ML-r²SCAN+rVV10 gives C11H11F2NO3 (P2_1) a mean electron mass of 7.5 electron masses.
ML-r2SCAN gives PdHf2O6 (R-3m) a mean electron mass of 1.13 electron masses.
ML-r²SCAN+rVV10 predicts that AgZn2GaSe4 (Pmn21) has a mean electron mass of 0.129 electron masses.
ML-r2SCAN predicts that Cd2(C2O4)Cl2·2H2O (C2/m) has a mean electron mass of 4.9 electron masses.